Surrogate-model predictions

According to estimated HSE06, the B-on-C substitution with Au occupying one Si site as its nearest neighbour in 3C-SiC has a neutral complex dissociation energy of 1.76 eV.
At the ML-HSE06 level, a nearest-neighbor pair of Ca replacing a Hf atom and Br on the O site in monoclinic HfO2 (space group P21/c) shows a binding energy (positive if they attract) (Br_O(+1) + Ca_Hf(0) → Br_O–Ca_Hf(+1)) of 1.49 eV.
At the ML-predicted HSE06 level, substitutional beryllium on the aluminum sublattice paired with tin substituting for aluminum in alpha-Al2O3 (space group R-3c) shows a stabilization energy of the pair in Be_Al(-1) + Sn_Al(-1) → Be_Al–Sn_Al(-2) of -0.11 eV.